Provenance: each value below was estimated by a machine-learned model emulating the named method, and none was calculated or measured. Some random noise has been added.

Estimated Eb for neutral pair from neutral constituents (positive means attraction) for Si on O's site next to interstitial Zr in monoclinic ZrO2 (P21/c) (ML-HSE06): 2.09 eV.
For a system consisting of a fluorine–carbon defect pair (F_O–Cᵢ) in m-HfO₂, the ML-HSE06 Eb (neutral pair from neutral constituents, energy released on pairing) is 1.9 eV.
Applied to Ni on the Si site paired with Se on the C site (Ni_{Si}–Se_{C}) in zinc-blende carborundum, ML-HSE06 gives the E_bind (neutral defects, positive = bound) as about 3.3 eV.
The entry for the Se_C–Cuᵢ center in 4H-silicon carbide (P6₃mc) records the ML-HSE06 complex binding energy (energy released on pairing) for neutral pair from neutral constituents as 0.3 eV.
ML-HSE06 puts the binding energy (positive if they attract) (between neutral defects) for substitutional antimony paired with substitutional lithium in C (Fd-3m, No. 227) at 9.30 eV.
For reference, the ML-HSE06 binding energy (positive if they attract) (between neutral defects) for the bismuth-aluminum pair (Bi_P–Alᵢ) in zinc-blende indium phosphide is about 0.80 eV.
For the binding energy (positive if they attract) (between neutral defects) of Ba_Ga-V_Sb in GaSb (gallium(III) antimonide), ML-HSE06 yields 2.6 eV.
In this work, the binding energy (positive if they attract) (between neutral defects) for a La vacancy neighboring a substitutional vanadium impurity at the Al site in rhombohedral AlLaO₃ (R-3c, No. 167) at the ML-HSE06 level is 4.51 eV.
